These calculated values have been blurred a little, so none is exact

approximate HSE06 hybrid DFT gives the Sr-W pair (Sr_Hf–W_Hf) in monoclinic hafnium(IV) oxide (P21/c, No. 14) an E_bind for Sr_Hf[-2] + W_Hf[+1] → (Sr_Hf–W_Hf)[-1] (positive = bound) of 0.79 eV.